# Approximate values from a learned model for known or invented materials (not simulated directly)

According to ML-r2SCAN meta-GGA, rhombohedral Eu<sub>3</sub>Cu<sub>6</sub>Si<sub>2</sub>Ge<sub>4</sub> (R-3m) has a 44 component of the elastic stiffness tensor in Voigt notation of 48 GPa. At the ML-HSE06 hybrid DFT level, AgAsO3 (R-3) shows a volume of 12 Å^3/atom. At the ML-r2SCAN meta-GGA level, tetragonal Ti<sub>2</sub>Ir<sub>3</sub> (I4/mmm) shows an ε<sub>2</sub>^inter(1 eV) of 24. According to ML-r2SCAN+U, rhombohedral CdNiV<sub>4</sub>O<sub>12</sub> (R3c) has an energy separation to the next conduction band of the same spin of 0.0 eV. According to ML-r2SCAN meta-GGA, orthorhombic YZn<sub>4</sub>Ge<sub>2</sub> (Pnma) has a minimum plasma energy ħω_p of 2.5 eV. According to ML-r2SCAN meta-GGA, monoclinic YSc<sub>2</sub>AlNi<sub>8</sub>Rh (C2/m) has a lowest plasmon energy of 12 eV. At the ML-r2SCAN+rVV10 level, orthorhombic BrI (Cmcm) shows a specific heat capacity at constant volume c<sub>V</sub> (T = 298 K) of 0.24 J/(g K). According to ML-r2SCAN meta-GGA, tetragonal AlRh<sub>5</sub>Mn<sub>4</sub> (P4/mmm) has a maximum plasma energy ħω_p of 4.4 eV.